# ML estimates

Calculations on a-Ni45Al33Fe22 with ML-DFT (r2SCAN) (remark: a learned potential made the glass) yield a formation energy of -0.27 eV/atom.
With ML-r2SCAN+rVV10 with HSE06 band edges, we obtain for a CuPd (110) coating on MgTiO3 (0001) an electron barrier of 2.39 eV.
Calculations on amorphous W23Zr77 with ML-DFT (r2SCAN) (remark: a learned potential made the glass) yield a density of 8.70 g/cm³.
With ML-DFT (r2SCAN), we obtain for the (10-10) face of CN6Th10 (P-31m) a surface energy of 1.23 J/m2.
Calculations on a Ta (110) coating on 4H-structured SiC (11−20) with ML-r2SCAN+rVV10 (remark: this method failed a lab check) yield a work of separation of 4.15 J/m².
With ML-DFT (r2SCAN), we obtain for Au2GaZr3 (P4/mmm) a bulk modulus of 132 GPa.
With ML-r2SCAN+rVV10, we obtain for glassy 31.6Nb2O5-48.7WO3-19.7ZrO2 (mol%) (remark: a learned potential made the glass) a Young's modulus of 49.7 GPa.
With ML-r2SCAN+rVV10, we obtain for the (0 1 -1) face of Cu2Ni3S4 (P-1) a surface energy of 0.68 J/m2.
With ML-r2SCAN+rVV10 with HSE06 band edges, we obtain for PdSe2 monolayer in contact with CoSi2 (110) (remark: this method failed a lab check) an electron barrier of 1.08 eV.
Calculations on a Cd (0001) coating on HfC (110) with ML-r2SCAN+rVV10 (remark: this method failed a lab check) yield a work of separation of 2.47 J/m².
Calculations on CaFeMnGe2 (I-4m2) with ML-DFT (r2SCAN) yield a plasma frequency of 1.77 eV.
Calculations on TaMn3BeFeSi4 (Cmmm) with ML-DFT (r2SCAN) yield a bulk modulus of 182 GPa.